formula; space group; functional; surface energy per unit area [J/m^2]
Ge1 Mo2 N4(100) slab; Aea2; ML-r2SCAN meta-GGA; 1.34